Surrogate-model predictions

crystal, functional, remark, work of separation [J/m2]
P-6m2 WC(10-10) on I4/mmm Ca4As2O(103), ML-estimated r2SCAN+rVV10, this method failed a lab check: work of separation, 2.15
TiAl(101) deposited on Zr-ended ZrB2(0001), ML-estimated r2SCAN+rVV10, "this method has passed no lab check, and failed one on pairs that react", 3.82
hexagonal Zr5Si3(10-10) deposited on cubic CoAl(110), ML-estimated r2SCAN+rVV10, -, 4.03
hexagonal Hf3Al3C5(0001) deposited on rhombohedral LiCoO2(10-14), ML-estimated r2SCAN+rVV10, this method failed a lab check: work of separation, 3.29
orthorhombic IrGe(001) deposited on tetragonal MgGeP2(100), ML-estimated r2SCAN+rVV10, this method failed a lab check: work of separation, 1.97
Cmcm YSi(001) on Cmcm ScGe(111), ML-estimated r2SCAN+rVV10, -, 1.64
Pmc21 AlInN2(100) [wurtzite (11-20)] on C2/c BiO2(100), ML-estimated r2SCAN+rVV10, -, 1.51
cubic TiIr3(111) deposited on rhombohedral TeO3(0001), ML-estimated r2SCAN+rVV10, this method failed a lab check: work of separation, 4.72